A fitted model's guesses for known or invented materials (not calculations)

RuAl(110) on HfSi2(101) (C49 structure) | ML-r2SCAN+rVV10 (remark: this method failed a lab check) | interfacial cleavage energy 3.75 J/m²
Am(OH)2F in P2_1/m | ML-r2SCAN meta-GGA | CBM effective mass 16.6 m_e
KNbTe2 in Cm | ML-r2SCAN+rVV10 | incompressibility 43.1 GPa
amorphous As70Sb30 oxide | ML-r2SCAN+rVV10 (remark: a learned potential made the glass) | energy of formation from the elements -1.46 eV per atom
BaLaY2Al2Ge2 in P4mm, (001)-oriented surface | ML-r2SCAN meta-GGA | E_vac − EF 1.77 eV
Mn3Cr on amorphous SiO2 | ML-r2SCAN meta-GGA (remark: a learned potential made the glass) | rigid work of separation 1.48 J/m²
Ag3GeF7 in Cm | ML-r2SCAN meta-GGA | mh* 10.2 m_e
MgB4O7 in Pmn21, neutral Mg vacancy, Mg-rich | ML-r2SCAN meta-GGA | defect formation enthalpy ΔHf 9.58 eV
V2P in P-31m, neutral missing P atom, P-rich | ML-r2SCAN meta-GGA | defect formation enthalpy ΔHf 3.93 eV
P63/mmc TaS2(0001) on Pnma TaVO5(100) | ML-r2SCAN+rVV10 (remark: this method failed a lab check) | work of separation (WoS) 0.19 J/m²
TiSiTe6 in C2/m, (201) surface | ML-r2SCAN+rVV10 | specific surface energy 0.22 J/m²
hexagonal AlB2(10-11)/tetragonal SnF4(001) interface | ML-r2SCAN+rVV10 with HSE06 band edges (remark: this method failed a lab check) | n-type Schottky barrier 0.02 eV
Ti3In2N in R3m, (11-20)-oriented surface | an ML model of the study of adsorption in HSE06 (starting from r2SCAN's structures) | HSE06-calculated oxygen adsorption energy ΔE_O -2.42 eV
amorphous Ge56Sb21Te23 | ML-r2SCAN+rVV10 (remark: a learned potential made the glass) | energy of formation from the elements 0.13 eV per atom
RbBa8Sr3Fe16 in Pc | ML-r2SCAN meta-GGA | plasma energy ħω_p 1.17 eV
cubic CaS(100)/monoclinic Nb2O5(100), fit 2 | ML-r2SCAN+rVV10 (remark: this method failed a lab check) | work of separation (WoS) 0.64 J/m²
SbO2F in C2/c, 300 K | ML-r2SCAN meta-GGA | κL (isotopically pure) 18.6 W/m·K
Ba15Bi12Te12Se7S14 in P-1 | ML-HSE06 hybrid DFT | estimated electronic band gap 1.29 eV
amorphous Ni44Nb22Co21Ta13 (at.%) | ML-r2SCAN meta-GGA (remark: a learned potential made the glass; the modulus is about 15% above a fully relaxed glass's) | E 144 GPa
GeSb2S4 in R-3m | ML-G0W0 with spin-orbit coupling | estimated electronic band gap 0.74 eV
Ba5Al6Cd2Po3O13 in Pmmn, (010)-oriented surface | ML-r2SCAN+rVV10 | specific surface energy 0.87 J/m²
amorphous Ge7Sb10Te64S19 (at.%) | ML-r2SCAN+D3 (remark: a learned potential made the glass) | estimated band gap excluding tail states 1.02 eV
Ta2Ge in I4/mcm, (101)-oriented surface | ML-RPBE | ΔE_N (RPBE) -1.96 eV
Na2BeSiSe4 in C2/c, neutral Se vacancy, Se-rich | ML-r2SCAN meta-GGA | defect formation enthalpy ΔHf 2.28 eV
monolayer GeS supported on 1T-TaSe2 | ML-r2SCAN+rVV10 with HSE06 band edges (remark: this method failed a lab check) | n-type Schottky barrier 1.81 eV
Sr in the Mo matrix (T = 600 K) | ML-r2SCAN meta-GGA | ΔG_seg (bulk → GB) -2.24 eV
Mg4Ti2Mn7O22 in P21/m | ML-PBEsol+U | εs 17.6
Gd2Zr2O7 in P21 | ML-GW (G₀W₀@HSE06) | estimated electronic band gap 6.66 eV
RbKAs in R-3m | ML-r2SCAN meta-GGA | optical dielectric constant 5.89
BaZnO2 in Cmcm, 300 K | ML-r2SCAN meta-GGA | κL (isotopically pure) 4.5 W/m·K
SmIrSi3 in I4mm | ML-r2SCAN meta-GGA | modulus of rigidity 70 GPa
Cs4KNdTeS7 in R-3m | ML-r2SCAN, averaged at 300 K, over all directions | mean hole effective mass mh* 2.47 m_e